Surrogate-model predictions

With ML-estimated r2SCAN+rVV10, we obtain for cubic ErSb(100) with a hexagonal MgB2(10-11) overlayer a W_sep of 1.36 J m-2. Calculations on tetragonal Ba4As2O(001) with a cubic Sc3InN(100) overlayer with ML-estimated r2SCAN+rVV10 (remark: this method failed a lab check: work of separation) yield a W_sep of 1.1 J m-2. Calculations on monoclinic TaSb2(10-1) with a tetragonal MoO2(100) overlayer with ML-estimated r2SCAN+rVV10 yield a W_sep of 0.56 J m-2. With ML-estimated r2SCAN+rVV10, we obtain for the interface between Y(0001) and BaF2(110) (remark: this method failed a lab check: a work of adhesion's change between two substrates) a W_sep of 0.83 J m-2.